Machine-learning estimates, not calculations

| Formula | Space group | Case | Method | Remark | Result |
|---|---|---|---|---|---|
| monoclinic ZnGaInO4 | P2/m, no. 10 | P(O)–Sn(Ga) pair, alloy with ordered site occupancy | ML-hybrid DFT (HSE06) | - | pair binding energy for P(O)^••••• + Sn(Ga)^• → (P(O)-Sn(Ga))^•••••• (positive = bound) -1.99 eV |
| C | Fd-3m | S on C's site next to interstitial Co | surrogate hybrid DFT (HSE06) | - | pair binding energy for Fermi level in the middle of the gap (positive = bound) 0.25 eV |
| Si | - | Au(Si)–Cu(i) pair | ML-estimated hybrid DFT (HSE06) | shallow levels aren't counted | transition level ε(0/-) measured from the VBM 0.74 eV |
| α-Al2O3 | R-3c | Li on Al's site next to Si on Al's site | ML-estimated hybrid DFT (HSE06) | - | pair binding energy for Fermi level in the middle of the gap (positive = bound) 1.14 eV |
| monoclinic ordered Hf0.5Zr0.5O2 | Pc, no. 7 | V(O)–Mn(i) pair, alloy with ordered site occupancy | surrogate hybrid DFT (HSE06) | - | pair binding energy for neutral pair from neutral constituents (positive = bound) 1.09 eV |
| orthorhombic YF3 | Pnma, no. 62 | Ge interstitial migration, q = 0 | estimated hybrid DFT (HSE06) | - | migration barrier 0.69 eV |
| hexagonal GeO2 | - | Sc(Ge)–Y(Ge) pair | surrogate hybrid DFT (HSE06) | - | pair binding energy for neutral pair from neutral constituents (positive = bound) 1.16 eV |
| monoclinic ZrO2 | P2_1/c, no. 14 | B(Zr)–Sc(Zr) pair | ML-estimated hybrid DFT (HSE06) | shallow levels aren't counted | transition level ε(+/0) measured down from the CBM 4.46 eV |
| TiSi2 | Fddd | Lu migration by the vacancy mechanism, C54, on Si's site, paired with a vacancy of Si | surrogate DFT (r2SCAN) | - | migration barrier 1.84 eV |
| CdTe | F-43m | In migration by the interstitial mechanism, zinc-blende, charge +1 | ML-DFT (r2SCAN) | - | migration barrier 0.83 eV |
| wurtzite BeO | P6_3mc, no. 186 | S(O)–Sr(Be) pair | estimated hybrid DFT (HSE06) | shallow levels aren't counted | transition level ε(0/2-) measured from the VBM 8.5 eV |
| GaN | - | La(Ga)–Ti(Ga) pair | ML-predicted hybrid DFT (HSE06) | - | pair binding energy for Fermi level at the valence band maximum (positive = bound) 0.08 eV |
| beta-Ga2O3 | - | Li(Ga)–Na(Ga) pair | ML-hybrid DFT (HSE06) | - | pair binding energy for Li(Ga)^• + Na(Ga)^× → (Li(Ga)-Na(Ga))^• (positive = bound) 2.01 eV |
| Ag | - | vacancy-assisted diffusion of substitutional Pd on Ag sites | ML-DFT (r2SCAN) | - | migration barrier 0.73 eV |
| zircon-type HfSiO4 | I4_1/amd, no. 141 | Au interstitial migration, q = +2 | ML-predicted hybrid DFT (HSE06) | - | migration barrier 0.66 eV |
| hexagonal La2O3 | P-3m1, no. 164 | Fe(La)–Mo(La) pair | ML-hybrid DFT (HSE06) | shallow levels aren't counted | transition level ε(5-/6-) measured from the VBM 5.29 eV |
| MgO | - | vacancy-assisted diffusion of substitutional Sr on Mg sites, q = -2 | ML-estimated DFT (r2SCAN) | - | migration barrier 2.54 eV |
| zinc-blende GaAs | F-43m | Ag on Ga's site next to Ti on Ga's site | ML-hybrid DFT (HSE06) | - | pair binding energy for Ag(Ga)′ + Ti(Ga)^• → (Ag(Ga)-Ti(Ga))^× (positive = bound) 0.42 eV |
| 4H-SiC | P63mc | As on C's site next to Bi on C's site | estimated hybrid DFT (HSE06) | shallow levels aren't counted | transition level ε(2+/0) measured down from the CBM 0.92 eV |
| ferroelectric orthorhombic HfO2 | - | W(Hf)–H(i) pair | ML-estimated hybrid DFT (HSE06) | shallow levels aren't counted | transition level ε(-/2-) measured from the VBM 4.88 eV |
| beta-Si3N4 | - | Cd(Si)–P(N) pair | ML-hybrid DFT (HSE06) | shallow levels aren't counted | transition level ε(2+/0) measured from the VBM 1.4 eV |
| zircon (ZrSiO4) | - | Ca(Si)–Sc(Si) pair | ML-predicted hybrid DFT (HSE06) | - | pair binding energy for Ca(Si)^× + Sc(Si)′ → (Ca(Si)-Sc(Si))′ (positive = bound) 0.4 eV |
| ZnO | - | Cl(O)–Cu(i) pair | ML-estimated hybrid DFT (HSE06) | - | pair binding energy for neutral pair from neutral constituents (positive = bound) -0.44 eV |
| C-type Y2O3 | - | W(Y)–F(i) pair | surrogate hybrid DFT (HSE06) | shallow levels aren't counted | transition level ε(2+/+) measured from the VBM 2.57 eV |